Estimates for ideal, clean interfaces

Task: estimate the ML-predicted r²SCAN+rVV10 result for Fm-3m ThO2(111) on I4/mcm TlInTe2(110).
Answer: work of separation 0.5 J/m²

Task: estimate the ML-predicted r²SCAN+rVV10 result for cubic BaF<sub>2</sub>(110) deposited on cubic CuI(110).
Answer: work of separation 0.41 J/m²

Q: What does ML-predicted r²SCAN+rVV10 give for Au(111)/TiC(001) (rock salt structure) (remark: this method has passed no lab check, and failed one on pairs that react)?
A: The work of separation is 1.82 J/m².

Task: estimate the ML-predicted r²SCAN+rVV10 result for cubic HfN(100) deposited on cubic LiZn(111).
Answer: work of separation 1.51 J/m²

Q: What does ML-predicted r²SCAN+rVV10 give for Sc(0001)/ZnWO<sub>4</sub>(010) (wolframite structure) (remark: this method failed a lab check: a work of adhesion's change between two substrates)?
A: The work of separation is 3.27 J/m².

Task: estimate the ML-predicted r²SCAN+rVV10 result for hexagonal WC(10-11) deposited on orthorhombic ZrGe<sub>2</sub>(001).
Answer: work of separation 3.54 J/m²

Task: estimate the ML-predicted r²SCAN+rVV10 result for cubic CuBr(110) deposited on tetragonal BaTiO<sub>3</sub>(110).
Answer: work of separation 0.8 J/m²

Task: estimate the ML-predicted r²SCAN+rVV10 result for I-42d SiO2(100) on Fm-3m TbN(100).
Answer: work of separation 1.56 J/m²

Q: What does ML-predicted r²SCAN+rVV10 give for Fm-3m RbI(100) on P43212 SiO2(001)?
A: The work of separation is 0.98 J/m².

Task: estimate the ML-predicted r²SCAN+rVV10 result for hexagonal CdSe(10-10) deposited on monoclinic NdCuS<sub>2</sub>(001).
Answer: work of separation 0.63 J/m²

Q: What does ML-predicted r²SCAN+rVV10 give for Cmcm CaTi2O4(010) on Fm-3m VH2(110)?
A: The work of separation is 2.42 J/m².

Q: What does ML-predicted r²SCAN+rVV10 give for Fm-3m SrO(100) on F-43m LiAlSi(100)?
A: The work of separation is 1.55 J/m².

Q: What does ML-predicted r²SCAN+rVV10 give for orthorhombic Ni<sub>3</sub>B(010) deposited on cubic TiC(100)?
A: The work of separation is 3.62 J/m².

Q: What does ML-predicted r²SCAN+rVV10 give for Sr(001) on Pd-ended PdCoO2(0001) (delafossite structure) (remark: this method has passed no lab check, and failed one on pairs that react)?
A: The work of separation is 2.71 J/m².

Task: estimate the ML-predicted r²SCAN+rVV10 result for cubic RuAl(110) deposited on cubic AlAs(100) (remark: this method failed a lab check: work of separation).
Answer: work of separation 2.57 J/m²

Q: What does ML-predicted r²SCAN+rVV10 give for Pna21 ZnGeN2(010) on Pnma CaTiO3(010)?
A: The work of separation is 2.31 J/m².

Task: estimate the ML-predicted r²SCAN+rVV10 result for tetragonal MoSi<sub>2</sub>(101) deposited on cubic HfW<sub>2</sub>(110).
Answer: work of separation 4.96 J/m²

Q: What does ML-predicted r²SCAN+rVV10 give for P21/m MoTe2(001) on Pnma BaCu2Se2(001) (remark: this method failed a lab check: work of separation)?
A: The work of separation is 0.49 J/m².

Q: What does ML-predicted r²SCAN+rVV10 give for Cmcm ZrSi2(001) on Im-3m Na(110)?
A: The work of separation is 1.03 J/m².

Q: What does ML-predicted r²SCAN+rVV10 give for cubic Bi<sub>2</sub>Ru<sub>2</sub>O<sub>7</sub>(100) deposited on tetragonal Fe<sub>2</sub>B(001)?
A: The work of separation is 2.36 J/m².

Task: estimate the ML-predicted r²SCAN+rVV10 result for hexagonal Pt<sub>2</sub>Si<sub>3</sub>(0001) deposited on cubic LaPb<sub>3</sub>(111).
Answer: work of separation 1.71 J/m²

Task: estimate the ML-predicted r²SCAN+rVV10 result for Pb(001) on SiO2(0001) (quartz structure) (remark: this method failed a lab check: a work of adhesion's change between two substrates).
Answer: work of separation 0.27 J/m²

Q: What does ML-predicted r²SCAN+rVV10 give for cubic SrPd<sub>2</sub>(100) deposited on hexagonal Ti<sub>2</sub>GaN(0001)?
A: The work of separation is 3.36 J/m².

Task: estimate the ML-predicted r²SCAN+rVV10 result for rhombohedral BaGeF<sub>6</sub>(10-10) deposited on monoclinic LuNbO<sub>4</sub>(010).
Answer: work of separation 0.57 J/m²